Q: What does ML-r²SCAN+rVV10 give for amorphous aluminum boron silicon oxide (B/(Al+B+Si) = 0.37, Si/(Al+B+Si) = 0.17) (remark: a learned potential made the glass)?
A: The volumetric mass density is 2.46 g cm⁻³.

Q: What does ML-r²SCAN+rVV10 with HSE06 band edges give for the Sb(01-12)/Bi2Te3 monolayer junction (remark: this method failed a lab check)?
A: The φBn is -0.62 eV.

Q: What does ML-r²SCAN+rVV10 with HSE06 band edges give for Li on Hg's site in BaHgSe2 (Pmc21) (remark: further charges may be stable)?
A: The (0/−) thermodynamic transition level above the valence band edge is 0.28 eV.

Task: estimate the ML-r²SCAN result for the (110) surface of FeNiB (Fmmm).
Answer: electron work function 4.51 eV

Task: estimate the ML-r²SCAN+rVV10 result for a-Ge–As–Se (38 at.% Ge, 17 at.% As and 45 at.% Se) (remark: a learned potential made the glass).
Answer: formation energy per atom (E_form) -0.09 eV/atom

Q: What does ML-r²SCAN give for Zr2IrB3 (Im-3m)?
A: The ΔHf is -0.87 eV/atom.

Q: What does ML-r²SCAN give for amorphous Ca43Hf37B17Nb3 oxide (remark: a learned potential made the glass)?
A: The zero-frequency dielectric constant is 14.0.

Task: estimate the ML-r²SCAN+rVV10 with HSE06 band edges result for a missing Li atom in LiSbS3 (R-3) (remark: further charges may be stable).
Answer: (+/0) thermodynamic transition level above the valence band edge 0.76 eV

Q: What does ML-r²SCAN+rVV10 with HSE06 band edges give for the tetragonal YSi2(001)/RbCaF3(100) interface (remark: this method failed a lab check)?
A: The φBn is 3.08 eV.

Task: estimate the ML-r²SCAN with HSE06 band edges result for Tb vacancy in TbPtSb (F-43m) (in the growth that favours it most) (remark: further charges may be stable).
Answer: formation energy with the Fermi level at midgap 1.30 eV

Task: estimate the ML-r²SCAN+rVV10 result for P-421m AgYTe2(100) on Pbam PbZrO3(001) (remark: this method failed a lab check).
Answer: work of separation W_sep 0.62 J/m²

Q: What does ML-RPBE give for an alpha-gadolinium molybdate(010) slab?
A: The E_ads(O) from RPBE is 3.22 eV.

Q: What does ML-r²SCAN give for ScNi2Ga on O-terminated diamond(111)?
A: The specific interface energy γi is -5.32 J/m².

Q: What does ML-r²SCAN+rVV10 give for amorphous Hf59Ni31Ta10 oxide (remark: a learned potential made the glass)?
A: The formation energy per atom (E_form) is -3.24 eV/atom.

Task: estimate the ML-r²SCAN result for Ca6Zn5Al (Cmmm).
Answer: G 25.0 GPa

Q: What does an ML model of the study of adsorption in HSE06+D4 (starting from r²SCAN's structures) give for the (112) surface of PrAu2Sc2 (P4/nmm)?
A: The CO adsorption energy (HSE06+D4) is -2.66 eV.

Task: estimate the ML-r²SCAN+rVV10 result for Au4In6Bi7 (Im-3m).
Answer: incompressibility 60 GPa

Task: estimate the ML-r²SCAN result for RbVZn2B4O11 (Imma).
Answer: conduction-band effective mass 9.2 m_e

Q: What does ML-r²SCAN+rVV10 give for AgAlS2(110) covered by LaGa2(10-11) (remark: this method failed a lab check)?
A: The work of separation W_sep is 1.34 J/m².

Task: estimate the ML-r²SCAN+rVV10 result for KRb2Ag3Sb2 (P-1).
Answer: mh 1.61 m_e

Q: What does ML-r²SCAN give for an Y2RuAuAl4(001) slab (Amm2)?
A: The electron work function is 3.20 eV.

Task: estimate the ML-HSE06 on a learned potential's paths result for Zn vacancy hopping in Sr3HfZn6Cd3O14 (P1) (ion charge: 2, path: the easiest).
Answer: Em 1.33 eV

Q: What does ML-r²SCAN give for Pt2Pd9AgTe2 (P4/mmm)?
A: The predicted energy gap is 0.00 eV.

Task: estimate the ML-r²SCAN result for Fe3Mo on amorphous HfO2 (remark: a learned potential made the glass; this method failed a lab check).
Answer: WF_eff 4.09 eV

Task: estimate the ML-r²SCAN+U+rVV10 result for Pa3CrNi2Br12Cl6 (P-31m).
Answer: predicted energy gap 0.55 eV

Task: estimate the ML-r²SCAN result for a neutral missing O atom in TiNb4O5 (R-3m) (O-rich).
Answer: formation energy 5.09 eV

Q: What does ML-r²SCAN+rVV10 with HSE06 band edges give for Cu3Au(111) bonded to YOF(0001)?
A: The φBn is 3.47 eV.

Q: What does ML-r²SCAN+rVV10 give for SrS(100) covered by YCu5(0001) (remark: this method failed a lab check)?
A: The work of separation W_sep is 0.99 J/m².

Task: estimate the ML model of a learned potential result for a-AlSiON (21.2 at.% Al, 18.8 at.% Si, 40.8 at.% O and 19.2 at.% N).
Answer: volumetric mass density 2.80 g cm⁻³

Task: estimate the ML-r²SCAN result for a-SiAlON (25.3 at.% Si, 10.8 at.% Al, 58.2 at.% O and 5.8 at.% N) (remark: a learned potential made the glass).
Answer: zero-frequency dielectric constant 5.15

Q: What does ML-HSE give for a Li atom occupying a Zn lattice site in zinc selenide (ZnSe) (F-43m) (remark: further charges may be stable)?
A: The (0/−) thermodynamic transition level above the valence band edge is 0.08 eV.

Task: estimate the ML-r²SCAN+rVV10 with HSE06 band edges result for Cu(111) on LaOCl(001) (matlockite structure).
Answer: φBn 1.83 eV